P0.64Al0.36O1.98N0.1 glass by ML-r2SCAN+rVV10 (remark: a learned potential made the glass) => density (d) 2.5 g/cm3
orthorhombic Yb2RuPt5 (space group Pbam) by ML-DFT-r2SCAN => ω_p 3.2 eV
tetragonal Ba2FeSbO6 (space group I4/mmm) by ML-r2SCAN+U (remark: without LO-TO splitting) => maximum zone-center phonon frequency (no LO-TO splitting) 719 cm⁻¹
cubic PtGe32Si31 (space group P-43m) by ML-DFT-r2SCAN => ω_p 1.2 eV
rhombohedral ZrTl12Pb2Cl20 (space group R3c) by ML-r2SCAN+rVV10 => predicted band gap E_g 3.3 eV
(1 1 0) monoclinic Zn16MoW7O32 surface (space group C2) by ML-r2SCAN+U => surface energy per unit area 0.4 J/m^2
Al (aluminum), dilute Si impurity by ML-DFT-r2SCAN => enthalpy of dissolution of the solute from its elemental form 0.7 eV
triclinic Sr7HgPt4O12 (space group P-1) by ML-DFT-HSE06 => predicted band gap E_g 2.2 eV